| Compound | Symmetry | Functional | Hyperbolic bandwidth [eV] |
|---|---|---|---|
| monoclinic In6Si5Sn | C2/m, No. 12 | ML-r2SCAN meta-GGA | 0.000 |
| orthorhombic PtCuSb | Cmce, No. 64 | ML-r2SCAN meta-GGA | 0.000 |
| tetragonal CaTh2Al7Sn2Ge2 | I4/mmm, No. 139 | ML-r2SCAN meta-GGA | 0.000 |
| monoclinic MgGa2Ag2Sn2 | C2/m, No. 12 | ML-r2SCAN meta-GGA | 0.000 |
| orthorhombic Bi3RhO7 | C2221, No. 20 | ML-r2SCAN meta-GGA | 0.001 |
| LaSrPd | P3m1 | ML-r²SCAN+rVV10 | 0.000 |
| Sc4Ru2Ag5 | P-3m1 | ML-r2SCAN meta-GGA | 0.000 |
| tetragonal OMgPdSi2 | I-4m2, No. 119 | ML-r2SCAN meta-GGA | 0.003 |
| tetragonal La4Sn2Sb | I-42d, No. 122 | ML-r2SCAN meta-GGA | 0.000 |
| tetragonal Ti2Ni2Cu2MgGa | P-4m2, No. 115 | ML-r2SCAN meta-GGA | 0.000 |
| orthorhombic Ba3Ir2Mg7 | Cmmm, No. 65 | ML-r2SCAN meta-GGA | 0.000 |
| YSc2Al9 | P2/m | ML-r2SCAN meta-GGA | 0.000 |